A machine-learned model estimated all of the following values to approximate the stated functional; they are not calculations or measurements. Some random noise has been added.

The entry for Ni(111) on SnO2(110) (rutile structure) with 8.2e14 Al atoms per square centimetre where the two meet (remark: not checked against measurements) records the ML-r2SCAN relaxed separation energy per unit area as 2.77 J/m2.
The table lists the ML-r2SCAN+rVV10 film-substrate work of separation (including relaxation, with the impurity remaining on the surface where it is more stable) for Re(0001) in contact with NbN(001) (rock salt structure) across an interface containing B at an areal density of 12.4 nm^-2 (remark: this method has passed no lab check, and failed one on pairs that react) as about 3.08 J/m².
Going by ML-r2SCAN, the interfacial work of separation for the interface between Cu(111) and YTaO4(010) (M′-fergusonite structure) containing 0.55 ML of B (remark: not checked against measurements) should be 0.7 J/m2.
For the TiN(001)/α-MoB-type WB(112) interface after the addition of 1.2e15 atoms/cm² of H (remark: not checked against measurements), the relaxed separation energy per unit area expected from ML-r2SCAN is 0.57 J/m².
For a system consisting of Bi(0001) bonded to Ti2N(101) (anti-rutile structure) with F at 7.9 atoms per nm² in between (remark: this method has passed no lab check, and failed one on pairs that react), the ML-r2SCAN+rVV10 relaxed work of separation (impurity left on the energetically preferred surface) is 0.37 J/m2.
The ML-r2SCAN+rVV10 result for the work of adhesion (energy per area to part the interface into relaxed surfaces, leaving the impurity where the energy is lower) of β-YF3-type YF3(001) covered first with 8.0e14 B atoms per square centimetre and then with Ru(0001) (remark: this method failed a lab check: a work of adhesion's change between two substrates) is 1.18 J/m2.
Based on ML-r2SCAN+rVV10, the work of separation for a layer of W(110) on a substrate of IrO2(100) (rutile structure) with 14.2 atoms/nm² of S sandwiched between them (remark: this method has passed no lab check, and failed one on pairs that react) is estimated at 0.90 J/m².
[ML-r2SCAN] The work of separation (relaxed separated slabs minus the joined interface, per unit area, with the impurity on its preferred side) for Cu(111) deposited over 2.6 C atoms per square nanometre on Sc-ended ScB2(0001) (aluminium diboride structure) (remark: not checked against measurements) is 3.5 J/m2.
The short answer is that the ML-r2SCAN+rVV10 interfacial work of separation (both surfaces relaxed, impurity retained by the one that binds it more strongly) for the Ga(010)/orthorhombic perovskite-type CaTiO3(001) junction incorporating N at 3/4 monolayer coverage (remark: this method failed a lab check: a work of adhesion's change between two substrates) is 0.64 J/m².
ML-r2SCAN+rVV10 relaxed work of separation for the TiN(001)/rock salt-type HfC(001) stack with 7.0 N atoms per square nanometre between the layers (remark: this method has passed no lab check, and failed one on pairs that react): about 2.63 J/m2.
Entry for Pb(111) bonded to rock salt-type MgO(110) with 5.4e14 B atoms per square centimetre in between (remark: this method failed a lab check: a work of adhesion's change between two substrates): ML-r2SCAN+rVV10 work of separation (relaxed separated slabs minus the joined interface, per unit area, with the impurity on its preferred side) = 0.93 J/m2.
For Na(110) in contact with litharge-type SnO(001) across an interface containing N at an areal density of 2.6 nm^-2 (remark: this method failed a lab check: a work of adhesion's change between two substrates), the work of separation after relaxation expected from ML-r2SCAN+rVV10 is 0.4 J/m2.
The value we adopt for the ML-r2SCAN+rVV10 relaxed work of separation (cost per unit area of detaching the film, with the impurity on the more favourable face) of the interface between Au(111) and BaO-ended BaZrO3(001) (cubic perovskite structure) containing F impurities at 1.1e15 cm⁻² (remark: this method failed a lab check: a work of adhesion's change between two substrates) is 0.7 J/m².
For CrB-type NbB(010) covered first with F impurities at 9.6e14 cm⁻² and then with Mo(110) (remark: not checked against measurements), ML-r2SCAN gives the relaxed work of separation (impurity left on the energetically preferred surface) as 0.88 J/m2.
Result for a layer of Co(0001) on a substrate of tetragonal zirconia-type ZrO2(001) with F at 12.4 atoms per nm² sandwiched between them (remark: not checked against measurements), ML-r2SCAN level, relaxed separation work: about 0.16 J/m².
We consider CuAu(101) on B-ended NbB2(0001) (aluminium diboride structure) with 4.0e14 O atoms per square centimetre trapped beneath the film (remark: not checked against measurements), for which the ML-r2SCAN interfacial work of separation (both surfaces relaxed, impurity retained by the one that binds it more strongly) is about 0.7 J/m2.
The ML-r2SCAN+rVV10 result for the work of separation of a layer of Sn(100) on a substrate of GaN(10-10) (wurtzite structure) with 4.3e14 atoms/cm² of H sandwiched between them (remark: this method failed its lab check) is 1.2 J/m2.
